ML-r2SCAN+U and HSE06 predicts that thallium cadmium nickel fluoride (Tl4CdNi3F12) in R-3m, rhombohedral has a static dielectric constant ε0 of 17.3.
ML-DFT-r2SCAN predicts that monazite-type lead(II) selenate has a static dielectric constant ε0 of 25.5.
ML-r2SCAN and r2SCAN+rVV10 predicts that SrAs2O4 in C2, monoclinic has a static dielectric constant ε0 of 7.4.
ML-DFT-r2SCAN gives In2HAsO4·H2O in P-1, triclinic a static dielectric constant ε0 of 9.0.
ML-r2SCAN+U and HSE06 gives V3Ge2O8 in P2_1/c, monoclinic a static dielectric constant ε0 of 11.4.
ML-r2SCAN+U and HSE06 predicts that dichromium pentafluoride (Cr2F5) in C2/c, monoclinic has a static dielectric constant ε0 of 5.62.
ML-DFT-r2SCAN predicts that zinc gallium hafnium sulfide (ZnGa2HfS6) in C2/c, monoclinic has a static dielectric constant ε0 of 15.6.
ML-DFT-HSE06 predicts that Na7AgPd4Te7Se in Cm, monoclinic has a static dielectric constant ε0 of 15.1.
ML-DFT-r2SCAN gives ScZrTaO6 in P42nm a static dielectric constant ε0 of 33.9.
ML-DFT-r2SCAN gives K7AgB16P8F32 in Pna2_1, orthorhombic a static dielectric constant ε0 of 4.64.
ML-r2SCAN and r2SCAN+rVV10 predicts that yttrium copper tin selenide (Y3CuSnSe7) in P6_3, hexagonal has a static dielectric constant ε0 of 16.2.
ML-r2SCANh gives Na4SeO5 in P-1, triclinic a static dielectric constant ε0 of 7.5.
ML-r2SCAN and r2SCAN+rVV10 predicts that Ba2GeS3 in Pnma, orthorhombic has a static dielectric constant ε0 of 13.5.
ML-r2SCAN+U, with HSE06's ε∞ gives RaHf(PO4)2 in C2/m, monoclinic a static dielectric constant ε0 of 11.4.
ML-r2SCANh predicts that GaAlSnO5 in Cm has a static dielectric constant ε0 of 9.5.
ML-DFT-r2SCAN predicts that erbium chromium sulfide (Er2CrS4) in Pca2_1, orthorhombic has a static dielectric constant ε0 of 18.6.